Crystal  Method  Remark  Density [g/cm3]
Al2O3-SiO2-B2O3 glass (43 mol% Al2O3 and 13.3 mol% B2O3, balance SiO2)  ML-r²SCAN+rVV10  a learned potential made the glass  2.62
amorphous Fe93Si7 oxide  ML-r²SCAN+rVV10  a learned potential made the glass  4.91